# A fitted model's guesses for real and hypothetical materials

At the ML-r2SCAN level, Ti22V4In2Ag15Pt3 (P2/m) shows an estimated band gap of 0.00 eV.